Output of a DFT surrogate for known or invented materials

When Rb2NiCl6 in Fm-3m, cubic is calculated with ML-r²SCAN+U+rVV10, the estimated minimum direct band gap is 1.1 eV.

We ran ML-r2SCAN on CsSbBr4 in Pbam, orthorhombic and found that its estimated minimum direct band gap is 2.9 eV.

When Cs3TaAlVSe3S5 in P42/nnm is calculated with ML-r²SCAN+rVV10, the estimated minimum direct band gap is 1.3 eV.

We ran ML-HSE06 on H27W2C22SO4 in Cm, monoclinic and found that its estimated minimum direct band gap is 2.4 eV.